# Estimates from a network trained on simulations for real and hypothetical materials

formula & space group & method & pressure derivative of the band gap [meV/GPa] \\
\hline
K20S20BrF3 & Pmn2_1 & ML-r2SCAN & 16 \\
Ba35BeO36 & P3m1 & ML-r2SCAN & -15 \\
Ba3LaAsS6 & R-3c & ML-r²SCAN+rVV10 & -25 \\
Fe3Sb2O7Br & R3m & ML-r²SCAN+U & -10 \\
NiZnTi2O6 & R3 & ML-r²SCAN+U & -4 \\
C4H6AgN3O3Te & P-1 & ML-r²SCAN+rVV10 & -89 \\
KBiTiO4 & P4/nmm & ML-r2SCAN & 4 \\
BiGa2VO8 & Cmmm & ML-r2SCAN & 23 \\
SrIn2As2 & R-3m & ML-r²SCAN+rVV10 & 97 \\
Ca2HfSe4 & I4/mmm & ML-r²SCAN+rVV10 & -49 \\
Na2SrSnS4 & R3c & ML-r2SCAN & 40 \\
Ba2PaO3N & Immm & ML-r2SCAN & -12 \\
SnSrMnSe3 & Pnma & ML-r²SCAN+rVV10 & -71 \\
IrAlF4 & C2/c & ML-r2SCAN & 24 \\
Mg2Fe3RhO8 & R-3m & ML-r²SCAN+U & -3 \\
C2H8Cl3CuO & P-1 & ML-r²SCAN+rVV10 & 34 \\
Hf2Zr3TiO12 & R3m & ML-r2SCAN & 10 \\
Sb(TeO3)Br & Pnma & ML-r²SCAN+rVV10 & -16 \\
AgSnSbO4 & Imma & ML-r2SCAN & -3 \\
Ag3OI & R3 & ML-r2SCAN & 25 \\
NiAs2O7 & Ibam & ML-r²SCAN+U & 23 \\
NaV3NiP6Rh2O26 & P-1 & ML-r²SCAN+U & -1 \\
CaMoPtO6 & C2/c & ML-r²SCAN+U & -1 \\
Sr2PtTiO6 & I4/m & ML-r2SCAN & 17 \\